{"compound": "ScNi2–Ge(100) interface", "method": "ML-r2SCAN with HSE06 band edges", "remark": "this method failed a lab check", "Schottky barrier height for electrons [eV]": 0.30}
{"compound": "Rh2P–CdZnTe2(110) interface", "method": "ML-r2SCAN with HSE06 band edges", "remark": "this method failed a lab check", "Schottky barrier height for electrons [eV]": 0.66}
{"compound": "NiSb on 6H-SiC(0001)", "method": "ML-r2SCAN with HSE06 band edges", "remark": "this method failed a lab check", "Schottky barrier height for electrons [eV]": 0.98}
{"compound": "Ta5B6–O-terminated diamond(100) interface", "method": "ML-r2SCAN with HSE06 band edges", "remark": "this method failed a lab check", "Schottky barrier height for electrons [eV]": 3.69}
{"compound": "TaNi2–Si(111) interface, with interfacial Ga", "method": "ML-r2SCAN with HSE06 band edges", "remark": "this method failed a lab check", "Schottky barrier height for electrons [eV]": 0.59}
{"compound": "Ti3Ir–GaN(000-1) interface", "method": "ML-r2SCAN with HSE06 band edges", "remark": "this method failed a lab check", "Schottky barrier height for electrons [eV]": 0.75}
{"compound": "Hf5Ga3–Si(110) interface, with interfacial S", "method": "ML-r2SCAN with HSE06 band edges", "remark": "this method failed a lab check", "Schottky barrier height for electrons [eV]": 0.34}
{"compound": "Pt3Ga–ZnO(000-1) interface", "method": "ML-r2SCAN with HSE06 band edges", "remark": "this method failed a lab check", "Schottky barrier height for electrons [eV]": 0.17}
{"compound": "ScPd2Ga–GaN(10-10) interface", "method": "ML-r2SCAN with HSE06 band edges", "remark": "this method failed a lab check", "Schottky barrier height for electrons [eV]": 0.78}
{"compound": "NbNi3 on ZnS(110)", "method": "ML-r2SCAN with HSE06 band edges", "remark": "this method failed a lab check", "Schottky barrier height for electrons [eV]": 1.31}
{"compound": "LaZn5–Ge(110) interface", "method": "ML-r2SCAN with HSE06 band edges", "remark": "this method failed a lab check", "Schottky barrier height for electrons [eV]": 0.51}
{"compound": "ScPd–ZnO(000-1) interface", "method": "ML-r2SCAN with HSE06 band edges", "remark": "this method failed a lab check", "Schottky barrier height for electrons [eV]": -0.04}
{"compound": "AuCu3–H-terminated diamond(110) interface", "method": "ML-r2SCAN with HSE06 band edges", "remark": "this method failed a lab check", "Schottky barrier height for electrons [eV]": 4.91}
{"compound": "Ti2Cu3 on GaN(10-10)", "method": "ML-r2SCAN with HSE06 band edges", "remark": "this method failed a lab check", "Schottky barrier height for electrons [eV]": 0.58}
{"compound": "HfOs–AlGaN2(10-10) interface", "method": "ML-r2SCAN with HSE06 band edges", "remark": "this method failed a lab check", "Schottky barrier height for electrons [eV]": 1.43}
{"compound": "YRh on GaP(001)", "method": "ML-r2SCAN with HSE06 band edges", "remark": "this method failed a lab check", "Schottky barrier height for electrons [eV]": 0.89}
{"compound": "Nb3Te–AlGaSb2(110) interface", "method": "ML-r2SCAN with HSE06 band edges", "remark": "this method failed a lab check", "Schottky barrier height for electrons [eV]": 0.49}
{"compound": "Sc5Si3 on ZnSe(001)", "method": "ML-r2SCAN with HSE06 band edges", "remark": "this method failed a lab check", "Schottky barrier height for electrons [eV]": 0.66}
{"compound": "RuSb on Si(111), with segregated Be", "method": "ML-r2SCAN with HSE06 band edges", "remark": "this method failed a lab check", "Schottky barrier height for electrons [eV]": 0.53}
{"compound": "Nb3Ge–6H-SiC(0001) interface", "method": "ML-r2SCAN with HSE06 band edges", "remark": "this method failed a lab check", "Schottky barrier height for electrons [eV]": 0.73}
{"compound": "Y5Ge3–4H-SiC(0001) interface", "method": "ML-r2SCAN with HSE06 band edges", "remark": "this method failed a lab check", "Schottky barrier height for electrons [eV]": 1.05}
{"compound": "NbRh3–GaAs(110) interface", "method": "ML-r2SCAN with HSE06 band edges", "remark": "this method failed a lab check", "Schottky barrier height for electrons [eV]": 0.58}
{"compound": "Hf3Si2–6H-SiC(0001) interface", "method": "ML-r2SCAN with HSE06 band edges", "remark": "this method failed a lab check", "Schottky barrier height for electrons [eV]": 0.72}
{"compound": "ErPt3–Si(111) interface", "method": "ML-r2SCAN with HSE06 band edges", "remark": "this method failed a lab check; 4f levels left out", "Schottky barrier height for electrons [eV]": 0.66}
{"compound": "Er3Si5–AlGaN2(0001) interface", "method": "ML-r2SCAN with HSE06 band edges", "remark": "this method failed a lab check; 4f levels left out", "Schottky barrier height for electrons [eV]": 1.46}
{"compound": "Au3Cu–Cd2SeTe(001) interface", "method": "ML-r2SCAN with HSE06 band edges", "remark": "this method failed a lab check", "Schottky barrier height for electrons [eV]": 0.13}
{"compound": "Lu5Si3–AlN(0001) interface", "method": "ML-r2SCAN with HSE06 band edges", "remark": "this method failed a lab check", "Schottky barrier height for electrons [eV]": 2.14}
{"compound": "YC2–GaN(0001) interface", "method": "ML-r2SCAN with HSE06 band edges", "remark": "this method failed a lab check", "Schottky barrier height for electrons [eV]": 0.54}
{"compound": "MgRh–N-terminated diamond(110) interface", "method": "ML-r2SCAN with HSE06 band edges", "remark": "this method failed a lab check", "Schottky barrier height for electrons [eV]": 2.51}
{"compound": "ScPd2Ga on Si(110)", "method": "ML-r2SCAN with HSE06 band edges", "remark": "this method failed a lab check", "Schottky barrier height for electrons [eV]": 0.46}
{"compound": "TiIr3–6H-SiC(0001) interface", "method": "ML-r2SCAN with HSE06 band edges", "remark": "this method failed a lab check", "Schottky barrier height for electrons [eV]": 1.33}
{"compound": "ScCu2Ga on CdS(000-1)", "method": "ML-r2SCAN with HSE06 band edges", "remark": "this method failed a lab check", "Schottky barrier height for electrons [eV]": 0.15}